Output of a DFT surrogate for real and hypothetical materials.

K12Rb8Cu15O40 (Pnma, No. 62), (201) surface plane
functional: ML-DFT (r2SCAN)
ionization potential: 4.11 eV

titanium oxide sulfate (P4122, No. 91), (100) surface plane
functional: ML-DFT (r2SCAN)
ionization potential: 8.96 eV

Tl3GeTe3 (P-1, No. 2), (001) surface plane
functional: ML-DFT (r2SCAN)
ionization potential: 4.59 eV

Mg2BiMnO6 (Cmc21, No. 36), (010) surface plane
functional: ML-DFT (r2SCAN)
ionization potential: 6.13 eV